Surrogate-model predictions:

Formula	Symmetry	Functional	Remark	Predicted electronic band gap [eV]
SrBe3V2O10H2	R-3m	ML-GW (G₀W₀@r2SCAN)	-	6.17
SnYbCl4	C2/m	ML-hybrid DFT (HSE06)	-	1.78
HfAl6Sr7O18	R-3	ML-hybrid DFT (HSE06)	-	5.36
Mo2InSc19Y8N30	Pnma	ML-hybrid DFT (HSE06)	-	0.66
Nb2TeO8	P21/c	ML-hybrid DFT (HSE06)	-	3.76
GaO4P	I-4	ML-hybrid DFT (HSE06)	-	6.70
Rh2InY3O9	Pnma	ML-GW (G₀W₀@r2SCAN)	-	2.60
AgCa2N	R3m	ML-hybrid DFT (HSE06)	-	0.36
Pd2HfO6	P-31m	ML-hybrid DFT (HSE06)	-	2.70
Mg3BaLiK2CsF12	Cmcm	ML-hybrid DFT (HSE06)	-	9.06
VMn2TaTe8	R3m	ML-hybrid DFT (HSE06)	-	0.00
C18H12N2NiS2	P21/c	ML-hybrid DFT (HSE06)	-	2.76
BaSrOSe	Pca21	ML-hybrid DFT (HSE06)	-	3.16
Ca3Al2Zn3As6	Ccce	ML-hybrid DFT (HSE06)	-	1.34
Zn7Mg24CaSe32	P-43m	ML-HSEsol	-	3.17
C41H35FeNAl2	P1	ML-hybrid DFT (HSE06)	-	3.73
Mo2Sc2Y2SrO11	P-1	ML-hybrid DFT (HSE06)	-	1.42
Rh4RuAgK2F18	P-1	ML-hybrid DFT (HSE06)	-	1.89
Ta3AmO9	P21/m	ML-hybrid DFT (HSE06)	-	3.15
LiInSeS	R3m	ML-DD-r2SCANH with spin-orbit coupling	-	2.29
caesium tellurate	P4122	ML-G0W0 with spin-orbit coupling	-	5.23
GaCoIrZr	F-43m	ML-hybrid DFT (HSE06)	-	0.00
Ba2SrV2O8	R3m	ML-hybrid DFT (HSE06)	-	5.47
K2SrSe2O8	R-3m	ML-GW (G₀W₀@r2SCAN)	-	7.71
GaAsO3	P6322	ML-hybrid DFT (HSE06)	-	4.91
HoAgS2	Pnnm	ML-hybrid DFT (HSE06)	4f levels left out	2.69
Ni3CuBi7AsO24	Cmme	ML-hybrid DFT (HSE06)	-	0.00
WCoGdNaO6	P1	ML-hybrid DFT (HSE06)	-	3.61
V2Nb6Sr3BaO24	P2/c	ML-G0W0 with spin-orbit coupling	-	4.16
Bi3O4F	R-3m	ML-hybrid DFT (HSE06)	-	3.21
CsScMnCuF9	P-1	ML-hybrid DFT (HSE06)	-	3.66
LiAuSn2Cl6	Pa-3	ML-DD-r2SCANH with spin-orbit coupling	-	5.06